| Compound | Method | ρ [g/cm^3] |
|---|---|---|
| amorphous Si0.95Ti0.05O1.38N0.41 | an ML model of a learned potential | 2.5 |
| amorphous Ge46Se28Si9Te9Sb8 | an ML model of a learned potential | 4.7 |
| amorphous As37Se32Sb20Ga11 | an ML model of a learned potential | 5.1 |
| amorphous Al66Ta28Si6 oxide | an ML model of a learned potential | 4.6 |
| amorphous Ge56As44 | an ML model of a learned potential | 4.9 |
| amorphous GeO2-Al2O3 (molar ratio 75:25) | an ML model of a learned potential | 3.3 |
| amorphous As8Si2S90 | an ML model of a learned potential | 2.1 |
| amorphous Ga59Se33Te8 | an ML model of a learned potential | 4.8 |
| amorphous Si64Mg36 oxynitride with 38% N | an ML model of a learned potential | 2.7 |
| amorphous Si53Y36Ta11 oxynitride with 25% N | an ML model of a learned potential | 4.3 |
| amorphous Al2O3-SiO2-Ta2O5 (molar ratio 32.6:51.9:15.6) | an ML model of a learned potential | 3.6 |
| amorphous Ge0.58Y0.42O0.93N0.57 | an ML model of a learned potential | 4.7 |
| amorphous Se60S21Ga12As7 | an ML model of a learned potential | 3.8 |
| amorphous SiO2-Ta2O5 (molar ratio 95.3:4.7) | an ML model of a learned potential | 2.6 |
| amorphous Ta42Si34Al16Ti8 oxide | an ML model of a learned potential | 4.4 |
| amorphous Y2O3-SiO2 (molar ratio 49.3:50.7) | an ML model of a learned potential | 4.4 |
| amorphous As20S80 | an ML model of a learned potential | 2.4 |
| amorphous Ge71Si20Ga9 | an ML model of a learned potential | 4.6 |
| amorphous Si0.85Y0.15O1.09N0.56 | an ML model of a learned potential | 3.0 |
| amorphous Se66Sb34 | an ML model of a learned potential | 5.2 |
| amorphous Ga2O3-TiO2 (molar ratio 85.2:14.8) | an ML model of a learned potential | 4.3 |
| amorphous Si0.53Ta0.38Y0.09O1.96N0.12 | an ML model of a learned potential | 4.5 |
| amorphous Si49Al33Y13Ti5 oxynitride with 36% N | an ML model of a learned potential | 3.2 |
| amorphous Se79Ge11Te10 | an ML model of a learned potential | 4.3 |